At the ML-r²SCANh level, Ba2SiO2S2 (P21/m) shows a high-frequency relative permittivity of 3.70.
According to ML-r²SCAN, crystalline TaTi/a-Al2O3 (remark: a learned potential made the glass) has an unrelaxed interfacial separation energy per unit area of 3.86 J m-2.